ML estimates for real and hypothetical materials:

With ML-r2SCAN+rVV10 with HSE06 band edges, we obtain for Ca2Pt3O8(0001) (R-3m) covered by NaYS2(0001) (R-3m) a valence band discontinuity ΔEv (positive if higher in NaYS2) of -0.15 eV.
Calculations on Ga2O3(100) (C2/m) covered by MoS2(0001) (P63/mmc) with ML-r2SCAN+rVV10 with HSE06 band edges yield a valence band discontinuity ΔEv (positive if higher in MoS2) of 2.34 eV.
Calculations on Bi4Te3(10-14) (R-3m) covered by InF3(01-12) (R-3c), coincidence cell 2 with ML-r2SCAN+rVV10 with HSE06 band edges yield a valence band discontinuity ΔEv (positive if higher in InF3) of -5.83 eV.
Calculations on MgTe(10-10) (P63mc) covered by InGaO3(11-20) (P63/mmc) with ML-r2SCAN+rVV10 with HSE06 band edges yield a valence band discontinuity ΔEv (positive if higher in InGaO3) of -2.33 eV.
With ML-r2SCAN+rVV10 with HSE06 band edges, we obtain for Pnma SrV2O6(001) on Fd-3m Si(100) a valence band discontinuity ΔEv (positive if higher in SrV2O6) of -3.26 eV.
With ML-r2SCAN+rVV10 with HSE06 band edges, we obtain for SrO(100) (Fm-3m) covered by LuNiSb(110) (F-43m) a valence band discontinuity ΔEv (positive if higher in LuNiSb) of 3.66 eV.
With ML-r2SCAN+rVV10 with HSE06 band edges, we obtain for WS2(0001) (P63/mmc) covered by AgGaS2(101) (I-42d) a valence band discontinuity ΔEv (positive if higher in AgGaS2) of -0.54 eV.
Calculations on Pnma SrY2O4(100) on R-3m NiBr2(0001) with ML-r2SCAN+rVV10 with HSE06 band edges yield a valence band discontinuity ΔEv (positive if higher in SrY2O4) of 1.41 eV.
Calculations on F-43m GaSb(110) on Cmm2 V2MoO8(100) with ML-r2SCAN+rVV10 with HSE06 band edges yield a valence band discontinuity ΔEv (positive if higher in GaSb) of 1.79 eV.
With ML-r2SCAN+rVV10 with HSE06 band edges, we obtain for HfO2(001) (Pbca) covered by BaB2O4(11-20) (R3c) a valence band discontinuity ΔEv (positive if higher in BaB2O4) of 0.24 eV.
Calculations on Cmc21 Gd3GaO6(110) on C2/c Y2SiO5(11-1) with ML-r2SCAN+rVV10 with HSE06 band edges (remark: 4f levels left out) yield a valence band discontinuity ΔEv (positive if higher in Gd3GaO6) of 0.60 eV.
Calculations on LaSeF(10-10) (P63/mmc) covered by CdSnP2(110) (I-42d) with ML-r2SCAN+rVV10 with HSE06 band edges yield a valence band discontinuity ΔEv (positive if higher in CdSnP2) of 0.75 eV.
With ML-r2SCAN+rVV10 with HSE06 band edges, we obtain for CuInSe2(103) (I-42d) covered by Bi2O2Se(103) (I4/mmm) a valence band discontinuity ΔEv (positive if higher in Bi2O2Se) of -0.73 eV.
With ML-r2SCAN+rVV10 with HSE06 band edges, we obtain for SiO2(100) (P41212) covered by Ta2O5(100) (C2/c) a valence band discontinuity ΔEv (positive if higher in Ta2O5) of 0.60 eV.
Calculations on MoTe2(0001) (P63/mmc) covered by BaHCl(001) (P4/nmm) with ML-r2SCAN+rVV10 with HSE06 band edges yield a valence band discontinuity ΔEv (positive if higher in BaHCl) of -1.29 eV.
Calculations on CaIn2P2(0001) (P63/mmc) covered by KPrS2(10-14) (R-3m), coincidence cell 2 with ML-r2SCAN+rVV10 with HSE06 band edges (remark: 4f levels left out) yield a valence band discontinuity ΔEv (positive if higher in KPrS2) of -2.22 eV.
With ML-r2SCAN+rVV10 with HSE06 band edges, we obtain for MgSc2S4(100) (Fd-3m) covered by KZnF3(100) (Pm-3m) a valence band discontinuity ΔEv (positive if higher in KZnF3) of -2.56 eV.
With ML-r2SCAN+rVV10 with HSE06 band edges, we obtain for LaTaO4(100) (P21/c) covered by ZnTe(110) (F-43m) a valence band discontinuity ΔEv (positive if higher in ZnTe) of 3.00 eV.
With ML-r2SCAN+rVV10 with HSE06 band edges, we obtain for Cmcm Sr2Ta2O7(010) on F-43m AlSb(110) a valence band discontinuity ΔEv (positive if higher in Sr2Ta2O7) of -3.93 eV.
Calculations on HfSiO4(110) (I41/amd) covered by MgCN2(11-20) (R-3m) with ML-r2SCAN+rVV10 with HSE06 band edges yield a valence band discontinuity ΔEv (positive if higher in MgCN2) of 2.24 eV.
Calculations on C2/c SrSiO3(11-1) on F-43m GaAs(111)B with ML-r2SCAN+rVV10 with HSE06 band edges yield a valence band discontinuity ΔEv (positive if higher in SrSiO3) of -4.05 eV.
With ML-r2SCAN+rVV10 with HSE06 band edges, we obtain for ScAlN2(100) (Pmc21) [wurtzite (11-20)] covered by Mg2GeO4(111) (Fd-3m) a valence band discontinuity ΔEv (positive if higher in Mg2GeO4) of -2.50 eV.
With ML-r2SCAN+rVV10 with HSE06 band edges, we obtain for HfGeTe4(010) (Cmc21) covered by Si(100) (Fd-3m), coincidence cell 2 a valence band discontinuity ΔEv (positive if higher in Si) of -0.34 eV.
Calculations on InGaO3(10-12) (P63/mmc) covered by Zr3GeO8(103) (I-42m) with ML-r2SCAN+rVV10 with HSE06 band edges yield a valence band discontinuity ΔEv (positive if higher in Zr3GeO8) of 0.19 eV.